Surrogate-model predictions

At the ML-estimated HSE06 level, a defect pair of a substitutional In impurity at the C site and a substitutional Mo impurity at the C site in 3C-SiC shows a binding energy (positive if they attract) (In_C(+1) + Mo_C(+2) → In_C–Mo_C(+3)) of -0.04 eV.